Surrogate-model predictions

Task: estimate the ML-estimated HSE06 result for O at an interstitial site immediately neighbouring one Lu atom in place of a host Hf atom in monoclinic HfO2 (remark: shallow levels aren't counted).
Answer: ε(+2/+1) measured down from the conduction band edge 5.43 eV

Q: What does ML-estimated r2SCAN give for the +2 state of interstitial Zr in TiO2 (I41/amd) (anatase)?
A: The diffusion barrier is 1.25 eV.

Task: estimate the estimated HSE06 result for C in place of one In atom next to a Ge atom occupying an In site in bixbyite In2O3.
Answer: binding energy (positive if they attract) (C_In(+2) + Ge_In(+1) → C_In–Ge_In(+3)) 0.21 eV

Task: estimate the ML-r2SCAN result for the +5 state of the Bi interstitial in Hf0.5Zr0.5O2 in hafnia's polar orthorhombic form, with Hf and Zr in alternate (001) planes.
Answer: migration barrier 2.45 eV

Task: estimate the ML-HSE06 result for Sr at a site normally held by Al next to the Fe-on-Al substitution in α-Al2O3.
Answer: binding energy (positive if they attract) (Fe_Al(0) + Sr_Al(-1) → Fe_Al–Sr_Al(-1)) 0.32 eV

Task: estimate the surrogate HSE06 result for Ba on Zr's site next to W on Zr's site in monoclinic ZrO2 (P21/c) (remark: shallow levels aren't counted).
Answer: energy of the 0/-1 transition above the valence band top 3.44 eV

Q: What does ML-estimated r2SCAN give for C migration by the interstitial mechanism in InP (F-43m) (zinc-blende, charge -2)?
A: The migration energy is 1.38 eV.

Task: estimate the surrogate HSE06 result for a complex of Cu on the B site and an extra, interstitial Be atom in h-BN (remark: shallow levels aren't counted).
Answer: 0/-1 level, VBM-referenced 4.22 eV